# Machine-learning estimates for materials that may not exist

At the ML-r2SCAN+U level, Mn3PdRuO10 in P-3m1 shows a zero point energy of 78 meV/atom.
According to ML-r2SCAN+rVV10, Br₉MgYb₃Zr in Cm, monoclinic has a zero point energy of 21.0 meV/atom.
At the ML-r2SCAN+rVV10 level, As₂H₄O₄Zn in Pmma, orthorhombic shows a zero point energy of 131 meV/atom.
At the ML-r²SCAN level, Ba₂MoN₄Zn in I4̄2m, tetragonal shows a zero point energy of 55.8 meV/atom.
At the ML-r²SCAN level, CuF₆Ir in P1̄, triclinic shows a zero point energy of 54.8 meV/atom.
At the ML-r²SCAN level, Ca₂Cu₃Mg₁₀TaTe₁₆ in C2/m, monoclinic shows a zero point energy of 24.7 meV/atom.
At the ML-r²SCAN level, dicalcium pyrophosphate (Ca₂P₂O₇) in Imma, orthorhombic shows a zero point energy of 89 meV/atom.
According to ML-r²SCAN, B₅H₂O₁₀Sc in C2, monoclinic has a zero point energy of 147 meV/atom.
At the ML-r²SCAN level, lithium pentafluorooxotellurate(VI) (LiTeOF₅) in P1, triclinic shows a zero point energy of 61.9 meV/atom.
At the ML-r2SCAN+rVV10 level, KDyTe2 in R-3m shows a zero point energy of 18.6 meV/atom.
At the ML-r²SCAN level, ordered Ga₀.₂Al₀.₈Sb in Imm2, orthorhombic shows a zero point energy of 34.9 meV/atom.
According to ML-r2SCAN+rVV10, Sn2Sb2Te5 in P-3m1 has a zero point energy of 15.8 meV/atom.
At the ML-r2SCAN+U level, F₆ReZn in P3̄1c, trigonal shows a zero point energy of 53.0 meV/atom.
According to ML-r²SCAN, NaSc3GeO7 in P63 has a zero point energy of 68.8 meV/atom.
According to ML-r²SCAN, Al₂N₄SiZn in I4̄2m, tetragonal has a zero point energy of 96 meV/atom.
At the ML-r²SCAN level, FeOsY in Cmcm, orthorhombic shows a zero point energy of 28.1 meV/atom.
At the ML-r2SCAN+rVV10 level, SSnTe in P1, triclinic shows a zero point energy of 27.0 meV/atom.
According to ML-r2SCAN+U, La2Ti2VSi2IrO14 in P-1 has a zero point energy of 76 meV/atom.
At the ML-r2SCAN+rVV10 level, HgZnTe2 in P-4m2 shows a zero point energy of 19.5 meV/atom.
At the ML-r2SCAN+U level, CeB4O6(OH)2I in Cc shows a zero point energy of 136 meV/atom.
At the ML-r²SCAN level, Al₂H₁₄Li₂Mg₃ in I2₁3, cubic shows a zero point energy of 145 meV/atom.
According to ML-r2SCAN+U, Bi₂Mn₂O₇ in Fd3̄m, cubic has a zero point energy of 59.9 meV/atom.
According to ML-r2SCAN+rVV10, CuPt(CN)4 in Cmcm has a zero point energy of 102 meV/atom.
According to ML-r2SCAN+rVV10, LaLiSe₂ in R3̄m, rhombohedral has a zero point energy of 24.7 meV/atom.
According to ML-r2SCAN+rVV10, H₄LiO₈PS in P2₁, monoclinic has a zero point energy of 153 meV/atom.
According to ML-r2SCAN+U+rVV10, O₅Ti₂ in Pmmn, orthorhombic has a zero point energy of 73.5 meV/atom.
According to ML-r2SCAN+rVV10, CsK₃Sm₄Te₈ in R3̄m, rhombohedral has a zero point energy of 17.5 meV/atom.
At the ML-r²SCAN level, Cu₂MgMnSSe₃ in Cmmm, orthorhombic shows a zero point energy of 30.3 meV/atom.
At the ML-r2SCAN+U level, pyrochlore In₂O₇Ru₂ shows a zero point energy of 65.0 meV/atom.
According to ML-r²SCAN, O₄₈Pt₇SnSr₈Te₈ in P312, trigonal has a zero point energy of 70.0 meV/atom.
At the ML-r²SCAN level, AcCsO₈S₂ in P2₁/m, monoclinic shows a zero point energy of 85 meV/atom.
According to ML-r²SCAN, As₂BGa in I4̄2d, tetragonal has a zero point energy of 54.6 meV/atom.